Machine-learning estimates, not calculations

According to ML-estimated r2SCAN+rVV10, Fm-3m RbI(100) on P-3m1 Er2O2Se(01-11) has a work of separation of 0.3 J m-2. According to ML-estimated r2SCAN+rVV10, cubic V3Si (100) on CsCl-type HoHg (100) has a work of separation of 3.1 J m-2. At the ML-estimated r2SCAN+rVV10 level, orthorhombic Nb2C (100) on wurtz-stannite Cu2CdSiS4 (010) (remark: this method failed a lab check: work of separation) shows a work of separation of 2.2 J m-2. At the ML-estimated r2SCAN+rVV10 level, P63/mmc ZrNi3(0001) on Fm-3m Pt(111) shows a work of separation of 4.6 J m-2. At the ML-estimated r2SCAN+rVV10 level, the CrB-structured TaB (101)–Re (0001) interface (remark: this method has passed no lab check, and failed one on pairs that react) shows a work of separation of 5.2 J m-2. At the ML-estimated r2SCAN+rVV10 level, hexagonal Tb (10-10) on cubic ScAs (100) shows a work of separation of 2 J m-2. At the ML-estimated r2SCAN+rVV10 level, tetragonal SrHCl (001) on tetragonal Ba2ZrO4 (001) shows a work of separation of 0.5 J m-2. According to ML-estimated r2SCAN+rVV10, orthorhombic InS (010) on rhombohedral NdAlO3 (10-11) has a work of separation of 0.8 J m-2. At the ML-estimated r2SCAN+rVV10 level, L12 HfIr3 (111) on B2 VTc (111) shows a work of separation of 4.9 J m-2. According to ML-estimated r2SCAN+rVV10, hexagonal Ru (0001) on orthorhombic SrV2O6 (001) (remark: this method failed a lab check: work of separation) has a work of separation of 1.5 J m-2. According to ML-estimated r2SCAN+rVV10, Fm-3m ScSe(100) on Fm-3m Co2MnAl(110) has a work of separation of 2.1 J m-2. At the ML-estimated r2SCAN+rVV10 level, fcc Co (111) on tetragonal GeO2 (110) (remark: this method failed a lab check: work of separation) shows a work of separation of 1.4 J m-2. At the ML-estimated r2SCAN+rVV10 level, tetragonal Nb5Si3 (101) on monoclinic TaSb2 (001) shows a work of separation of 3.9 J m-2. At the ML-estimated r2SCAN+rVV10 level, bcc Ra (100) on rhombohedral Ti8C5 (0001) shows a work of separation of 1.4 J m-2. At the ML-estimated r2SCAN+rVV10 level, trigonal NiTe2 (0001) on rhombohedral GeSb2Te4 (0001) (remark: this method failed a lab check: work of separation) shows a work of separation of 0.3 J m-2. According to ML-estimated r2SCAN+rVV10, Pm-3m SrHg(100) on I-42d ZnSnAs2(110) (remark: this method failed a lab check: work of separation) has a work of separation of 1.6 J m-2. According to ML-estimated r2SCAN+rVV10, rhombohedral Bi (01-12) on zircon-type ZrSiO4 (110) (remark: this method failed a lab check: work of separation) has a work of separation of 0.3 J m-2. At the ML-estimated r2SCAN+rVV10 level, Fm-3m YSb(100) on Cmce LaOS(110) (remark: this method failed a lab check: work of separation) shows a work of separation of 0.8 J m-2. According to ML-estimated r2SCAN+rVV10, Fm-3m Au(110) on Fd-3m Mg2GeO4(110) (remark: this method failed a lab check: work of separation) has a work of separation of 1.4 J m-2. According to ML-estimated r2SCAN+rVV10, cubic Pd3Sn (111) on trigonal MgBe2N2 (0001) (remark: this method failed a lab check: work of separation) has a work of separation of 1.6 J m-2. At the ML-estimated r2SCAN+rVV10 level, the Al-terminated 211 MAX-structured Ti2AlC (0001)–La (001) interface (remark: this method has passed no lab check, and failed one on pairs that react) shows a work of separation of 2 J m-2. According to ML-estimated r2SCAN+rVV10, PuBr3-type DyCl3 (001) on cubic NaF (100) has a work of separation of 0.1 J m-2. At the ML-estimated r2SCAN+rVV10 level, cubic Rb2Se (110) on tetragonal Bi2O2Se (103) shows a work of separation of 0.5 J m-2. At the ML-estimated r2SCAN+rVV10 level, orthorhombic ScSi (001) on cubic Co2MnSi (111) shows a work of separation of 3.7 J m-2. At the ML-estimated r2SCAN+rVV10 level, tetragonal Ba2SnO4 (001) on tetragonal AlInP2 (001) [zincblende (100)] shows a work of separation of 1 J m-2. According to ML-estimated r2SCAN+rVV10, α-Al (100) on trigonal BaMg2Sb2 (10-11) (remark: this method failed a lab check: work of separation) has a work of separation of 0.7 J m-2. According to ML-estimated r2SCAN+rVV10, I4/mmm ZrAl3(001) on Pm-3m CoAl(110) has a work of separation of 3.6 J m-2. At the ML-estimated r2SCAN+rVV10 level, rhombohedral SrZrN2 (10-14) on tetragonal AgLaOS (102) shows a work of separation of 1 J m-2. At the ML-estimated r2SCAN+rVV10 level, orthorhombic MoP2 (111) on α-Ga (111) shows a work of separation of 1.8 J m-2. According to ML-estimated r2SCAN+rVV10, D03 Fe3Al (100) on CsCl-type LiTl (110) has a work of separation of 1.9 J m-2. At the ML-estimated r2SCAN+rVV10 level, P42/mnm MoO2(101) on R-3m LiPb(01-12) shows a work of separation of 1.7 J m-2. According to ML-estimated r2SCAN+rVV10, monoclinic Nb6C5 (110) on orthorhombic PdSi (101) has a work of separation of 3 J m-2.